Estimated by a model fitted to DFT

baddeleyite-type hafnium oxide, Mo replacing Hf adjacent to a Co interstitial defect (Mo$_\text{Hf}$–Co$_\text{i}$) | ML-estimated HSE06 (remark: shallow levels aren't counted) | charge-state transition level (3-/2-) referenced to the VBM 5.44 eV
gallium nitride, Hf replacing Ga adjacent to O replacing N (Hf$_\text{Ga}$–O$_\text{N}$) | ML-estimated HSE06 | binding energy for Hf$_\text{Ga}^{•}$ + O$_\text{N}^{•}$ → (Hf$_\text{Ga}$-O$_\text{N}$)$^{••}$ (positive means attraction) -0.52 eV
germanium, substitutional S adjacent to substitutional Te (S$_\text{Ge}$–Te$_\text{Ge}$) | ML-predicted HSE06 (remark: shallow levels aren't counted) | charge-state transition level (0/2+) referenced to the VBM 0.65 eV
silicon carbide in P6$_3$mc, #186, vacancy-mediated S diffusion on the C sublattice, 4H, q = +2 | ML-r2SCAN | migration barrier 4.67 eV
IGZO in P2/m, #10, Re replacing In adjacent to Y replacing Ga (Re$_\text{In}$–Y$_\text{Ga}$), an ordered alloy | ML-HSE06 | binding energy for Re$_\text{In}^{••••}$ + Y$_\text{Ga}^{×}$ → (Re$_\text{In}$-Y$_\text{Ga}$)$^{••••}$ (positive means attraction) 0.04 eV
sinoite (disilicon dinitride oxide), Ca replacing Si adjacent to a Cl interstitial defect (Ca$_\text{Si}$–Cl$_\text{i}$) | ML-estimated HSE06 (remark: shallow levels aren't counted) | charge-state transition level (+/2+) referenced to the VBM 0.03 eV
iridium, vacancy-mediated Ag diffusion on the Ir sublattice | surrogate r2SCAN | migration barrier 2.5 eV
gallium oxide in C2/m, #12, vacancy-mediated Cd diffusion on the Ga sublattice, β-phase, q = -4 | ML-estimated r2SCAN | migration barrier 1.99 eV
zinc-blende boron nitride, Mo replacing B adjacent to Sb replacing B (Mo$_\text{B}$–Sb$_\text{B}$) | surrogate HSE06 (remark: shallow levels aren't counted) | charge-state transition level (2+/3+) referenced to the VBM 2.29 eV
alumina in R$\bar{3}$c, #167, vacancy-mediated Mn diffusion on the Al sublattice, corundum, q = -2 | ML-HSE06 | migration barrier 2.55 eV
2H-molybdenum disulfide, Y replacing Mo adjacent to a S vacancy defect (Y$_\text{Mo}$–Vac$_\text{S}$) | estimated HSE06 | binding energy for Y$_\text{Mo}$′ + Vac$_\text{S}^{×}$ → (Y$_\text{Mo}$-Vac$_\text{S}$)′ (positive means attraction) 0.53 eV
diamond cubic Si in Fd-3m, interstitial Fe next to interstitial Fe | surrogate HSE06 | binding energy for n-type limit, E$_F$ = E$_c$ (positive means attraction) 0.35 eV